Learned estimates of DFT results (not calculations):

ML-r²SCAN predicts that the Ni–Ru antisite pair in intermetallic TaNiRuCo (Pmmm, orthorhombic) (charge: 0) has a defect formation energy E_form of a closely spaced antisite pair of -0.13 eV. ML-r²SCAN gives the Sr–Ta antisite pair in strontium tantalum oxide Sr5Ta4O15 (P-3m1, trigonal) (charge: 0) a defect formation energy E_form of a closely spaced antisite pair of 4.06 eV. ML-r²SCAN predicts that the Fe–Mn antisite pair in manganese iron arsenide MnFeAs (P4/nmm, tetragonal) (charge: 0) has a defect formation energy E_form of a closely spaced antisite pair of 0.63 eV. ML-r²SCAN+rVV10 predicts that the Mg–Zn antisite pair in ordered Mg0.5Zn0.5Se (P-4m2, tetragonal) (charge: 0) has a defect formation energy E_form of a closely spaced antisite pair of -0.07 eV.